Approximate values from a learned model for real and hypothetical materials (not simulated directly):

Within ML-r2SCAN meta-GGA, Pd2NiGa [P4/mmm] is found to have a Debye sound velocity vD of 2.8 km/s.
Ag4Au4La [P42/nnm] was studied in ML-r2SCAN meta-GGA, where its Debye sound velocity vD equals 1.5 km/s.
Within ML-r2SCAN meta-GGA, Au4Pd2V8ErY [C2/m] is found to have a Debye sound velocity vD of 2.5 km/s.
Within ML-r2SCAN meta-GGA, AlSc2B2 [Cmmm] is found to have a Debye sound velocity vD of 6.4 km/s.
Ba3Ra2CaO6 [P-3m1] was studied in ML-r2SCAN meta-GGA, where its Debye sound velocity vD equals 2.6 km/s.
Within ML-r2SCAN meta-GGA, AgHg3Ti3NbO12 [R-3] is found to have a Debye sound velocity vD of 3.2 km/s.
La4C3Pd [R-3m] was studied in ML-r2SCAN meta-GGA, where its Debye sound velocity vD equals 2.4 km/s.
Ga4Rh3CuY2 [P-4m2] was studied in ML-r2SCAN meta-GGA, where its Debye sound velocity vD equals 1.8 km/s.
Within ML-r2SCAN meta-GGA, In12Ti8Zr4MgHf2Si6 [P63mc] is found to have a Debye sound velocity vD of 3.4 km/s.
Nb6CeS8 [P-3] was studied in ML-r2SCAN meta-GGA, where its Debye sound velocity vD equals 3.9 km/s.
Within ML-r2SCAN meta-GGA, WMo3O10 [P-62m] is found to have a Debye sound velocity vD of 4.2 km/s.
Within ML-r2SCAN meta-GGA, YWN3 [Cmcm] is found to have a Debye sound velocity vD of 3.6 km/s.
Within ML-r2SCAN meta-GGA, Ru5Cu2In5Al4Zr5 [P3m1] is found to have a Debye sound velocity vD of 3.2 km/s.
Within ML-r2SCAN meta-GGA, Sr3TeC3 [P-6m2] is found to have a Debye sound velocity vD of 2.6 km/s.
ZrTl2Ge3O9 [P63/m] was studied in ML-r2SCAN meta-GGA, where its Debye sound velocity vD equals 2.6 km/s.
Sr6ZnPd [Pmm2] was studied in ML-r2SCAN meta-GGA, where its Debye sound velocity vD equals 1.7 km/s.